Task: estimate the ML-r²SCAN result for Li3Pr2(BO3)3 (P21/c).
Answer: elastic anisotropy index Aᵁ 0.45

Q: What does ML-r²SCAN give for CaOs2Ge2 (I4/mmm)?
A: The elastic anisotropy index Aᵁ is 0.188.

Task: estimate the ML-r²SCAN result for HgZr(BO3)2 (R-3).
Answer: elastic anisotropy index Aᵁ 1.82

Task: estimate the ML-r²SCAN result for RhSbGa2 (Cmcm).
Answer: elastic anisotropy index Aᵁ 1.37

Task: estimate the ML-r²SCAN result for Al9Ni5Ge6 (P4/m).
Answer: elastic anisotropy index Aᵁ 0.69

Task: estimate the ML-r2SCAN+rVV10 result for C6H21AlN3P (R32).
Answer: elastic anisotropy index Aᵁ 1.49

Q: What does ML-r²SCAN give for EuTmO3 (P-1)?
A: The elastic anisotropy index Aᵁ is 0.36.

Q: What does ML-r²SCAN give for Ca2Rh4PdSb3 (C2/m)?
A: The elastic anisotropy index Aᵁ is 0.77.

Q: What does ML-r2SCAN+U give for Sc2TiB4O (Pm)?
A: The elastic anisotropy index Aᵁ is 0.106.

Q: What does ML-r²SCAN give for Nb2MnPt3Si4 (P-4m2)?
A: The elastic anisotropy index Aᵁ is 0.235.

Task: estimate the ML-r²SCAN result for La4BaGe3 (Pmm2).
Answer: elastic anisotropy index Aᵁ 0.55

Q: What does ML-r²SCAN give for BaYGe9As2Ir6Pd2 (P1)?
A: The elastic anisotropy index Aᵁ is 0.32.

Task: estimate the ML-r²SCAN result for MnZn2Ge2 (P-3m1).
Answer: elastic anisotropy index Aᵁ 1.31

Task: estimate the ML-r²SCAN result for SmYVGa7 (Pm).
Answer: elastic anisotropy index Aᵁ 0.33

Task: estimate the ML-r2SCAN+rVV10 result for BaIn2Se4 (Cccm).
Answer: elastic anisotropy index Aᵁ 0.46

Task: estimate the ML-r²SCAN result for KNa5AlAs3 (P-1).
Answer: elastic anisotropy index Aᵁ 0.66

Task: estimate the ML-r²SCAN result for CoNb11 (Cmmm).
Answer: elastic anisotropy index Aᵁ 0.78

Q: What does ML-r²SCAN give for Sc3C4 (P4/m)?
A: The elastic anisotropy index Aᵁ is 0.33.

Q: What does ML-r²SCAN give for Rh3PdZn4 (Pm)?
A: The elastic anisotropy index Aᵁ is 0.80.

Task: estimate the ML-r²SCAN result for Te6LaAs2S3 (C2/m).
Answer: elastic anisotropy index Aᵁ 3.5

Task: estimate the ML-r²SCAN result for BeP2O6 (C2/m).
Answer: elastic anisotropy index Aᵁ 2.52

Q: What does ML-r2SCAN+rVV10 give for CeSm3SiSn3Bi8 (Fdd2)?
A: The elastic anisotropy index Aᵁ is 0.60.

Task: estimate the ML-r2SCAN+rVV10 result for Rb2SbH30AuC32S6 (Pbcm).
Answer: elastic anisotropy index Aᵁ 2.17

Q: What does ML-r2SCAN+rVV10 give for TlScZr2Se6 (P-31m)?
A: The elastic anisotropy index Aᵁ is 1.94.